Machine-learning estimates, not calculations

ML-predicted HSE06 hybrid DFT predicts that the C_O-Zn_Si complex in low quartz (SiO2) has a binding energy (positive if they attract) (C_O(0) + Zn_Si(-2) → C_O–Zn_Si(-2)) of -0.08 eV.
ML-HSE06 hybrid DFT gives a pair made of rhenium substituting for tin and copper at an interstitial site in rutile tin dioxide (remark: shallow levels aren't counted) a transition level above valence band (+5/+4) of 0.6 eV.
estimated HSE06 hybrid DFT gives Si on B's site next to interstitial Fe in BN (F-43m) (remark: shallow levels aren't counted) a transition level above valence band (+2/+1) of 2.95 eV.
ML-estimated HSE06 hybrid DFT predicts that the Si_Al-Cr_i complex in theta-Al2O3 has a binding energy (positive if they attract) (Si_Al(-1) + Cr_i(0) → Si_Al–Cr_i(-1)) of 1.31 eV.
ML-HSE06 hybrid DFT gives Sb_i diffusion in AlN (+1 charge state) a migration barrier of 1.63 eV.
ML-HSE06 hybrid DFT gives La on Zn's site next to Nb on Zn's site in ZnTe (F-43m) a binding energy (positive if they attract) (Fermi level at mid-gap) of -0.02 eV.
surrogate HSE06 hybrid DFT gives the Nb_Hf-Zr_Hf complex in monoclinic HfO2 a binding energy (positive if they attract) (Fermi level at mid-gap) of 0 eV.
surrogate HSE06 hybrid DFT predicts that the Na_Zr-C_i complex in baddeleyite (ZrO2) (remark: shallow levels aren't counted) has a transition level above valence band (-4/-5) of 4.41 eV.
estimated HSE06 hybrid DFT gives Al_i diffusion in Si (neutral) a migration barrier of 1.38 eV.
ML-predicted HSE06 hybrid DFT gives the Be_Ti-N_O complex in rutile (TiO2) a binding energy (positive if they attract) (Be_Ti(-2) + N_O(+7) → Be_Ti–N_O(+5)) of 2.4 eV.
ML-predicted HSE06 hybrid DFT predicts that Cl on C's site next to interstitial Cu in 4H-SiC (P63mc) has a binding energy (positive if they attract) (Fermi level at the conduction band's bottom) of 0.91 eV.
ML-estimated HSE06 hybrid DFT predicts that an Al-for-Mo substitution next to interstitial vanadium in 2H-MoS2 (P6_3/mmc) has a binding energy (positive if they attract) (Al_Mo(-2) + vanadium_i(+2) → Al_Mo–vanadium_i(0)) of 2.28 eV.